Neither calculated nor measured, every value below is a machine-learned model's estimate of what the named method would find. Some random noise has been added.

The estimated r2SCAN+rVV10 data give the film-substrate work of separation (including relaxation, with the impurity remaining on the surface where it is more stable) for a layer of Ir(111) on a substrate of RuB₂(110) with F at 7.6 atoms per nm² sandwiched between them (remark: this method has passed no lab check, and failed one on pairs that react) as about 0.2 J/m².
The estimated r²SCAN value of the work of separation for Cr(110) on TiB(210) with 5.1 O atoms per square nanometre between them (remark: not checked against measurements) is 3.39 J/m².
According to estimated r²SCAN, the relaxed adhesion energy (work per area to split the interface, minimized over which surface keeps the impurity) for Ir(111) in contact with KCl(001) across an interface containing 0.80 ML of C (remark: not checked against measurements) equals 0.2 J/m².
For an overlayer of Mo(110) on β-gallia-structured Ga₂O₃(100) with 0.50 ML of N at the buried interface (remark: not checked against measurements), the relaxed separation work (lower of the values for leaving the impurity on the film or on the substrate) expected from estimated r²SCAN is about 0.3 J/m².
Based on estimated r²SCAN, the work of adhesion (energy per area to part the interface into relaxed surfaces, leaving the impurity where the energy is lower) for a layer of Pt(001) on a substrate of Hf-terminated SrHfO₃(010) with 1.4e15 atoms/cm² of S sandwiched between them (remark: not checked against measurements) is estimated at 0.12 J/m².
